formula & space group & theory & remark & result \\
\hline
CoTeS & P2/m, #10 & ML-r²SCAN & - & formation energy -0.3 eV per atom \\
Ta6Mo5Tc & Immm, #71 & ML-r²SCAN & - & bulk modulus 247 GPa \\
Ba3AlIn2SF13 & P4/mbm & ML-r²SCAN & - & shear modulus 31 GPa \\
B3H17C9BrN11F12 & P-1 & ML-r2SCAN+rVV10 & - & hole mass 9 m_e \\
BaTi6O13 & P-1, #2 & ML-r2SCANh & without LO-TO splitting & highest zone-center phonon frequency 861 cm⁻¹ \\
amorphous silicon titanium oxynitride (Ti/(Si+Ti) = 0.32, N/(N+O) = 0.23) & - & an ML model of a learned potential & - & density 2.9 g/cm³ \\
PbNd4Te3 & I4/mmm, #139 & ML-r2SCAN+rVV10 & - & bulk modulus 61 GPa \\
D1a MoNi4 & - & ML-r2SCAN, quasi-harmonic to first order & - & mean linear thermal expansion at 300 K by r2SCAN 9 10⁻⁶/K \\